Neural-network predictions for known or invented materials (not calculations):

rhombohedral AgCu3O2 (silver copper oxide) [No. 166], substitutional nitrogen on the oxygen site, at the allowed chemical potentials that minimize its formation energy by ML-r2SCAN with HSE06 band edges (remark: further charges may be stable) → defect formation energy at mid-gap 2.90 eV
monoclinic InSiSe3 [No. 12], substitutional sulfur on the selenium site, at the allowed chemical potentials that minimize its formation energy by ML-r2SCAN+rVV10 with HSE06 band edges (remark: further charges may be stable) → defect formation energy at mid-gap 0.04 eV
tetragonal Be2SnSiAs4 [No. 82], substitutional ruthenium on the beryllium site by an ML model of the study of a defect (r2SCAN, against HSE06's band edges) (remark: further charges may be stable) → E_form (mid-gap Fermi level, growth conditions favoring the defect) 2.29 eV
triclinic niobium trisulphide (NbS3) [No. 2], substitutional bromine on the sulfur site, at the allowed chemical potentials that minimize its formation energy by ML-r2SCAN+rVV10 with HSE06 band edges (remark: further charges may be stable) → defect formation energy at mid-gap 1.59 eV